| compound | symmetry | method | real permittivity ε′ at 633 nm |
|---|---|---|---|
| AgSi2 | P6222, hexagonal | ML-r2SCAN | 8.8 |